## Tb2MgTiO6 in P21/c
ML-HSE06 results
static dielectric constant κ: 23.3

## 4H-SiC/Al0.9Ga0.1O0.6N0.6 interface
ML-r²SCAN with hybrid band edges results
remark: a learned potential made the glass; this method failed a lab check
CBO (Al0.9Ga0.1O0.6N0.6 minus 4H-SiC): 0.22 eV

## W3IrB3 in Cmcm, #63, tungsten interstitial migration, path: the easiest
ML-r²SCAN on a learned potential's paths results
migration energy: 1.04 eV

## Y2Hf2O5Se2 in I4/mmm, #139, N_{O} center
ML-r²SCAN with HSE06 band edges results
remark: further charges may be stable
(0/-1) CTL above the VBM: 0.11 eV

## YVGe in Pmma, #51
ML-PBEsol results
G: 53 GPa

## Zr2TaNb3SbPd (001) surface in P2/c, #13
ML-r²SCAN results
workfunction: 3.80 eV

## amorphous Si57Rh43 oxynitride with 19% N
ML-r²SCAN results
remark: a learned potential made the glass
estimated energy gap including band tails: 2.24 eV

## glassy Te-S-Ge (38 at.% S and 13 at.% Ge, balance Te)
ML-r²SCAN with HSE06's shift results
remark: a learned potential made the glass; this method failed a lab check
estimated optical band gap (Tauc): 0.83 eV

## amorphous Al43Si40B17 oxide
ML-r²SCAN+rVV10 results
remark: a learned potential made the glass
mass density (ρ): 2.45 g/cm3

## LiTaMg2S6 in R3, #146
ML-r²SCAN+U results
electron effective mass: 1.20 m₀

## GdLuCrO6 in P2_12_12_1, #19, chromium vacancy diffusion, ion charge: 1, path: the easiest
ML-r²SCAN on a learned potential's paths results
migration energy: 2.16 eV

## glassy Ge-Te-In (45 at.% Te and 3 at.% In, balance Ge)
ML-r²SCAN+rVV10 results
remark: a learned potential made the glass
tensile modulus: 33.8 GPa